Approximate values from a learned model (not first-principles results):

| Crystal | Space group | System | Functional | Remark | Result |
|---|---|---|---|---|---|
| CaTi₅O₁₁ | Pnma, no. 62 | - | ML-r2SCAN+U | - | rigidity modulus 66 GPa |
| Ca₂GaVO₆ | P2₁/c, no. 14 | T/K = 300 | ML-r2SCAN | - | isotope-pure lattice thermal conductivity (LTC) 4.0 W m-1 K-1 |
| NaScP₂Te₆ | P1̄, no. 2 | phosphorus monovacancy (VP), in the growth environment that most promotes this defect | ML-r2SCAN+rVV10 with HSE06 band edges | further charges may be stable | defect formation energy at mid-gap 1.42 eV |
| Zr₆Ga₂Ag₆GeP | P4/mmm, no. 123 | - | ML-r2SCAN | - | bare plasma frequency ω_pl 2.76 eV |
| Tm3Mn8NbO22 | Fd-3m | - | ML-r2SCAN | 4f levels left out | predicted band-gap energy 0.00 eV |
| H₂N₅ | Pna2₁, no. 33 | - | ML-PBEsol | - | enthalpy of formation 0.20 eV/atom |
| Br2LaN2 | R-3m | - | ML-r2SCAN+rVV10 | - | rigidity modulus 7.0 GPa |
| Sc₆Pt₂S | P2₁/c, no. 14 | - | ML-r2SCAN | - | predicted band-gap energy 0.00 eV |
| C2/c SrAl4O7(110) on C2/m Al2O3(100) | - | - | ML-r2SCAN+rVV10 with HSE06 band edges | - | valence-band edge of the film above that of the substrate 0.28 eV |
| Sc₂NFCl₂ | Ibam, no. 72 | - | ML-r2SCAN+rVV10 | - | enthalpy of formation -2.80 eV/atom |
| Nb₄FeSi₃ | I4/mcm, no. 140 | Si/Nb site exchange, charge: 0 | ML-r2SCAN | - | formation energy of a close antisite pair 3.03 eV |
| Zr₃PtC | Cmcm, no. 63 | Pt/Zr site exchange, charge: 0 | ML-r2SCAN | - | formation energy of a close antisite pair 4.04 eV |